Estimated by a model fitted to DFT

With ML-r2SCAN+rVV10, we obtain for Pm-3m LaZn(110) on I4/mmm Tb2O2Te(103) (remark: this method failed a lab check: work of separation) a work of separation of 1.4 J/m².

With ML-r2SCAN+rVV10, we obtain for the Ca (110)/Na2O (110) interface (remark: this method failed a lab check: work of separation) a work of separation of 1.5 J/m².

Calculations on the InSe (0001) [P-6m2]/PbClF (001) interface with ML-r2SCAN+rVV10 yield a work of separation of 0.2 J/m².

With ML-r2SCAN+rVV10, we obtain for the YCu5 (0001)/Nb5Si3 (110) interface a work of separation of 3.5 J/m².

With ML-r2SCAN+rVV10, we obtain for the AlInN2 (110) [wurtzite (10-10)]/SnO2 (110) interface a work of separation of 1.4 J/m².

Calculations on the ScNi2 (111)/MgCl2 (0001) interface with ML-r2SCAN+rVV10 (remark: this method failed a lab check: work of separation) yield a work of separation of 0.5 J/m².

Calculations on the hexagonal Co (10-10)/OsP2 (010) interface with ML-r2SCAN+rVV10 (remark: this method failed a lab check: work of separation) yield a work of separation of 3.4 J/m².

With ML-r2SCAN+rVV10, we obtain for the CuCl (100)/cubic PbTiO3 (100) interface a work of separation of 0.9 J/m².